Formula, Space group, Theory, ΔE_f [eV per atom]
YRhSn4, Cmcm, ML-r²SCAN, -0.46
Mg2LaO3, Immm, ML-r²SCANh, -2.93